Machine-learning estimates, not calculations

ZnO(11$\bar{2}$0) with an Y$_2$BiO$_2$(001) overlayer by ML-estimated r2SCAN+rVV10 (remark: this method failed a lab check: work of separation) → interface separation energy 2.46 J/m²
P-3m1 ZrTe2(0001) on P-3m1 MgO2H2(0001) by ML-estimated r2SCAN+rVV10 (remark: this method failed a lab check: work of separation) → interface separation energy 0.25 J/m²
P63/mmc Ti(10-10) on C2/m Pt3Si(11-1) by ML-estimated r2SCAN+rVV10 → interface separation energy 5.48 J/m²
HgF$_2$(100) with a Ti$_3$AlN(100) overlayer by ML-estimated r2SCAN+rVV10 (remark: this method failed a lab check: work of separation) → interface separation energy 3.94 J/m²
LaScO$_3$(100) with a MgAu(110) overlayer by ML-estimated r2SCAN+rVV10 (remark: this method failed a lab check: work of separation) → interface separation energy 1.28 J/m²
LuNbO$_4$(110) with a Cu(110) overlayer by ML-estimated r2SCAN+rVV10 (remark: this method failed a lab check: work of separation) → interface separation energy 1.1 J/m²
YAlO$_3$(100) with an Au(110) overlayer by ML-estimated r2SCAN+rVV10 (remark: this method failed a lab check: work of separation) → interface separation energy 1.11 J/m²
GaSb(100) with a NaI(100) overlayer by ML-estimated r2SCAN+rVV10 → interface separation energy 0.37 J/m²
Cmcm Zr3AlN(001) on Cmce Ga(100) by ML-estimated r2SCAN+rVV10 → interface separation energy 2.55 J/m²
InGaN$_2$(100) [wurtzite (11-20)] with a Sr$_2$Nb$_2$O$_7$(010) overlayer by ML-estimated r2SCAN+rVV10 → interface separation energy 0.81 J/m²
SrPd$_2$(111) with a LuPd(110) overlayer by ML-estimated r2SCAN+rVV10 → interface separation energy 2.25 J/m²
BP(110) with a Ti$_3$AlC(110) overlayer by ML-estimated r2SCAN+rVV10 (remark: this method failed a lab check: work of separation) → interface separation energy 3.31 J/m²
Cmcm TaB(010) on P21/m Nb2Se3(10-1) by ML-estimated r2SCAN+rVV10 → interface separation energy 2.53 J/m²
Zr$_2$Ni(110) with an Ag$_3$Sn(100) overlayer by ML-estimated r2SCAN+rVV10 → interface separation energy 2.71 J/m²
Pnma IrGe(011) on Pnma YAlO3(001) by ML-estimated r2SCAN+rVV10 (remark: this method failed a lab check: work of separation) → interface separation energy 1.28 J/m²
C2/m Nb6C5(110) on I41/amd Mg2NF(101) by ML-estimated r2SCAN+rVV10 (remark: this method failed a lab check: work of separation) → interface separation energy 1.43 J/m²
RbTmO$_2$(0001) with a Ba$_3$Nb$_2$O$_8$(0001) overlayer by ML-estimated r2SCAN+rVV10 → interface separation energy 0.79 J/m²
Ni$_3$N(0001) with a LuIr$_2$(111) overlayer by ML-estimated r2SCAN+rVV10 → interface separation energy 4.58 J/m²
NbGe$_2$(10$\bar{1}$0) with a PdSi(111) overlayer by ML-estimated r2SCAN+rVV10 → interface separation energy 2.61 J/m²
BiTi$_8$O$_7$(010) with a Ti$_2$InN(0001) overlayer by ML-estimated r2SCAN+rVV10 → interface separation energy 3.38 J/m²
LaN(100) with a NbBO$_4$(110) overlayer by ML-estimated r2SCAN+rVV10 → interface separation energy 0.86 J/m²
Ni$_5$Ge$_3$(100) with a Sc$_3$InN(110) overlayer by ML-estimated r2SCAN+rVV10 → interface separation energy 3.14 J/m²
Na$_2$PtO$_2$(010) with an Ag$_2$SiS$_3$(001) overlayer by ML-estimated r2SCAN+rVV10 → interface separation energy 0.68 J/m²
NdAlO$_3$(0001) with a trigonal La$_2$O$_3$(0001) overlayer by ML-estimated r2SCAN+rVV10 → interface separation energy 1.5 J/m²
Pm-3m Ti3AlN(110) on P-62m SrP(10-10) by ML-estimated r2SCAN+rVV10 (remark: this method failed a lab check: work of separation) → interface separation energy 2.35 J/m²
ζ-Fe2N-structured Mo$_2$C(110) with an Y(0001) overlayer by ML-estimated r2SCAN+rVV10 (remark: this method has passed no lab check, and failed one on pairs that react) → work of interfacial separation per unit area 3.62 J/m²
Al(100) with a LaPd$_3$(111) overlayer by ML-estimated r2SCAN+rVV10 → interface separation energy 2.63 J/m²
Pm-3m Pd3Sn(110) on Pnma SrHfO3(001) by ML-estimated r2SCAN+rVV10 (remark: this method failed a lab check: work of separation) → interface separation energy 1.47 J/m²
CuInO$_2$(01$\bar{1}$2) with a Nd$_2$O$_2$Se(0001) overlayer by ML-estimated r2SCAN+rVV10 → interface separation energy 1.22 J/m²
bcc W(111) with a TbMg(100) overlayer by ML-estimated r2SCAN+rVV10 → interface separation energy 3.72 J/m²
KMgF$_3$(100) with an YN(100) overlayer by ML-estimated r2SCAN+rVV10 → interface separation energy 0.73 J/m²
CaSe(100) with a MgI$_2$(0001) overlayer by ML-estimated r2SCAN+rVV10 → interface separation energy 0.19 J/m²